# Surrogate-model predictions for materials that may not exist

## C34H32CoN6O6 (P-1)
ML-r2SCAN+rVV10 results
hole mass: 21.5 m_e

## KAg2PSe4 (I222)
ML-r2SCAN+rVV10 results
hole mass: 0.40 m_e

## Y14Mg9Te29Se (Pnma)
ML-r2SCAN+rVV10 results
hole mass: 0.73 m_e

## Co2NiPbBr6F6 (P1)
ML-r2SCAN+U+rVV10 results
hole mass: 2.75 m_e

## Be(NH3)2F2 (P21/c)
ML-r2SCAN+rVV10 results
hole mass: 4.7 m_e

## Mn2O2(PO4) (C2/m)
ML-r2SCAN+U results
hole mass: 2.70 m_e

## Tl2CuFeF6 (R-3)
ML-r2SCAN+U results
hole mass: 2.71 m_e

## La2ScTl18AgTe14 (R3m)
ML-r2SCAN+rVV10 results
hole mass: 0.43 m_e

## Cd2As2O7 (C2/c)
ML-r2SCAN results
hole mass: 2.48 m_e

## SnTeO4 (Pnna)
ML-r2SCAN results
hole mass: 2.91 m_e

## Ba2Co(SO3)3 (P-1)
ML-r2SCAN results
hole mass: 14.2 m_e

## C14H14O2S (Pc)
ML-r2SCAN+rVV10 results
hole mass: 8.4 m_e

## K2TlIrCl6 (Fm-3m)
ML-r2SCAN+rVV10 results
hole mass: 3.2 m_e

## AgIrS2 (P6_3/mmc)
ML-r2SCAN results
hole mass: 1.13 m_e

## Cs2Ni6O7 (P42/mnm)
ML-r2SCAN results
hole mass: 3.10 m_e

## RaCa4Te5 (C2/m)
ML-r2SCAN+rVV10 results
hole mass: 0.65 m_e

## KBaCaYTe4 (P2/m)
ML-r2SCAN+rVV10 results
hole mass: 0.62 m_e

## GeS (R-3m)
an ML model of a calculation of effective masses (r2SCAN on HSE06+D3's structure, without spin-orbit coupling) results
mean hole mass: 0.40 mₑ

## Cu2O(SeO4) (C2/c)
ML-r2SCAN results
hole mass: 5.3 m_e

## Mn3TiTe4 (P-43m)
ML-HSE06 with spin-orbit coupling where it matters, averaged at 300 K, over all directions results
mean hole mass in HSE06: 1.37 mₑ

## NaBeInBr4 (P2_1/m)
ML-r2SCAN+rVV10 results
hole mass: 1.17 m_e

## La2Pa2O7 (Fd-3m)
ML-r2SCAN+U results
hole mass: 5.5 m_e

## Sn2GaSbN4 (Pmn2_1)
ML-r2SCAN results
hole mass: 0.72 m_e

## DyYGaFeO6 (P2/c)
ML-r2SCAN results
hole mass: 4.3 m_e

## CoGe2BiF10 (P1)
ML-r2SCAN results
hole mass: 13.1 m_e

## LaSiBO5 (P3_1)
ML-r2SCAN results
hole mass: 2.76 m_e

## C7H14NiN4S2 (P2_1)
ML-r2SCAN+rVV10 results
hole mass: 8.6 m_e

## CaLa2MnO6 (R-3)
ML-r2SCAN+U results
hole mass: 2.61 m_e

## PbP6N12H4 (Fmm2)
ML-r2SCAN results
hole mass: 2.42 m_e

## Te3GaAl10O18 (P1)
ML-r2SCAN, averaged at 300 K, over all directions results
mean hole mass: 5.1 mₑ

## RbNaNpBr6 (Fm-3m)
ML-r2SCAN+rVV10 results
hole mass: 13.7 m_e

## GeAsO2 (P1)
ML-r2SCAN+U results
hole mass: 1.08 m_e